ML estimates (not calculations)

| formula | symmetry | case | method | remark | result |
|---|---|---|---|---|---|
| KLiHgTe2 | I-4m2 | - | ML-DFT (r2SCAN) | - | electronic permittivity by r2SCAN 7.09 |
| Ru(10-10)–TiS3 monolayer interface | - | - | ML-r2SCAN+rVV10 | - | unrelaxed work of separation 4.37 J/m² |
| Rb2CdO2 | P-1 | (01-1) surface | ML-r2SCAN+rVV10 | - | surface energy 0.44 J/m² |
| Hf3ZnNi2 | Fd-3m | - | ML-r2SCAN, from the Fermi surface | - | mean plasma frequency 1.94 eV |
| BeCl2 (beryllium dichloride) | Ibam, No. 72 | N replacing Cl | ML-DD-RSH-CAM | further charges may be stable | transition level above valence band (0/-1) 4.71 eV |
| (110) GaFe6Y12 surface | Im-3, No. 204 | - | ML-DFT (r2SCAN) | - | surface energy 1.13 J/m² |
| As(0001)–WSi2N4 monolayer interface | - | - | ML-r2SCAN+rVV10 with HSE06 band edges | this method failed a lab check | electron barrier 1.50 eV |
| Tl(0001) on Mg-ended KMgF3(001) (cubic perovskite structure) | - | - | ML-r2SCAN+rVV10 | this method failed a lab check | work of separation 0.34 J/m² |
| BeTl2GeTe4 | P2_1/m, No. 11 | - | ML-r2SCAN+rVV10, without spin-orbit coupling, over all directions | - | mean electron effective mass 0.37 electron masses |
| Tb2CaS4 | I-42d, No. 122 | - | ML-hybrid DFT (HSE06) | - | electronic permittivity 6.44 |
| PaSc6LiS2O17 | P-1, No. 2 | - | ML-DFT (r2SCAN) | - | hole mass 11.8 m_e |
| SrF2(110) (Fm-3m)/KI(110) (Fm-3m) | - | - | ML-r2SCAN+rVV10 with HSE06 band edges | - | valence offset (film less substrate) -3.67 eV |
| Rh3CrS4 | P4_1, No. 76 | - | ML-DFT (r2SCAN) | - | plasma frequency 1.30 eV |
| (010) AlLi3As2 surface | Ibam, No. 72 | - | ML-r2SCAN+rVV10 | - | ionization potential 3.77 eV |
| Au(111) on top of WO2(111) (tugarinovite structure) | - | - | ML-r2SCAN+rVV10 | this method failed a lab check | work of separation 1.35 J/m² |
| NbAg3Se2S2 | Cmm2, No. 35 | S vacancy defect | ML-DD-RSH-CAM | further charges may be stable | transition level above valence band (+1/0) 0.37 eV |